Inset: KEuSi₀.₉₅Sn₀.₀₅S₄; ML-estimated band gap = 1.7 eV.